Surrogate-model predictions

Within surrogate hybrid DFT (HSE06), fluorine substituting for oxygen next to potassium substituting for magnesium (F$_{O}$–K$_{Mg}$) in MgO [Fm$\bar{3}$m, no. 225] is found to have a complex binding energy for F$_{O}^{•}$ + K$_{Mg}^{×}$ → (F$_{O}$–K$_{Mg}$)$^{•}$ (> 0 is attractive) of 0.58 eV. Titanium substituting for indium next to titanium substituting for indium (Ti$_{In}$–Ti$_{In}$) in bixbyite In$_2$O$_3$ [Ia$\bar{3}$, no. 206] was studied in ML-estimated hybrid DFT (HSE06), where its complex binding energy for neutral pair from neutral constituents (> 0 is attractive) equals -0.25 eV. Within ML-estimated hybrid DFT (HSE06), carbon substituting for titanium next to yttrium substituting for titanium (C$_{Ti}$–Y$_{Ti}$) in rutile TiO$_2$ is found to have a complex binding energy for C$_{Ti}$′′ + Y$_{Ti}$′ → (C$_{Ti}$–Y$_{Ti}$)′′′ (> 0 is attractive) of 0.23 eV. Antimony substituting for boron next to the arsenic self-interstitial (Sb$_{B}$–As$_{i}$) in cubic BAs was studied in ML-hybrid DFT (HSE06), where its complex binding energy for Sb$_{B}^{×}$ + As$_{i}$′ → (Sb$_{B}$–As$_{i}$)′ (> 0 is attractive) equals 0.58 eV. Within ML-estimated hybrid DFT (HSE06), O on N's site next to interstitial K in Si2N2O [Cmc21] is found to have a complex binding energy for neutral pair from neutral constituents (> 0 is attractive) of 3.51 eV. Copper substituting for hafnium next to lithium substituting for hafnium (Cu$_{Hf}$–Li$_{Hf}$) in monoclinic HfO$_2$ [P2$_1$/c, no. 14] was studied in ML-predicted hybrid DFT (HSE06), where its complex binding energy for Cu$_{Hf}$′ + Li$_{Hf}$′′′ → (Cu$_{Hf}$–Li$_{Hf}$)′′′′ (> 0 is attractive) equals 0.26 eV. Within ML-hybrid DFT (HSE06), arsenic substituting for silicon next to a beryllium interstitial (As$_{Si}$–Be$_{i}$) in zinc-blende SiGe (ordered alloy structure) is found to have a complex binding energy for As$_{Si}^{•}$ + Be$_{i}^{×}$ → (As$_{Si}$–Be$_{i}$)$^{•}$ (> 0 is attractive) of 0.16 eV. Within ML-hybrid DFT (HSE06), tantalum substituting for indium next to tellurium substituting for oxygen (Ta$_{In}$–Te$_{O}$) in InGaZnO$_4$ [P2/m, no. 10] (ordered alloy structure) is found to have a complex binding energy for Ta$_{In}^{••}$ + Te$_{O}^{×}$ → (Ta$_{In}$–Te$_{O}$)$^{••}$ (> 0 is attractive) of 0.08 eV. A lithium interstitial next to the nitrogen self-interstitial (Li$_{i}$–N$_{i}$) in wurtzite GaN was studied in ML-predicted hybrid DFT (HSE06), where its complex binding energy for Fermi level at the conduction band minimum (> 0 is attractive) equals 1.4 eV. In on Zr's site next to Se on O's site in HfZrO4 [Pc] (an ordered alloy) was studied in ML-hybrid DFT (HSE06), where its complex binding energy for In$_{Zr}$′ + Se$_{O}^{••}$ → (In$_{Zr}$–Se$_{O}$)$^{•}$ (> 0 is attractive) equals 0.81 eV. O on Ga's site next to Sr on Ga's site in β-Ga2O3 [C2/m] was studied in ML-estimated hybrid DFT (HSE06), where its complex binding energy for O$_{Ga}^{••}$ + Sr$_{Ga}$′ → (O$_{Ga}$–Sr$_{Ga}$)$^{•}$ (> 0 is attractive) equals 1.91 eV. Within ML-hybrid DFT (HSE06), Na on Si's site next to a vacancy of O in HfSiO4 [I41/amd] is found to have a complex binding energy for Na$_{Si}$′′′ + V$_{O}^{••}$ → (Na$_{Si}$–V$_{O}$)′ (> 0 is attractive) of 4.93 eV.